Estimates, from a fitted model

By comparison, the ML-estimated cell parameter a of Yb4Co7Sb6 (space group Im-3m, cubic) is 11.1 Å.

By comparison, the ML-estimated cell parameter a of Tb6MgSn2Se14 (space group P63, hexagonal) is 10.0 Å.

By comparison, the ML-estimated cell parameter a of PrCdCuAs2 (space group P-3m1) is 4.21 Å.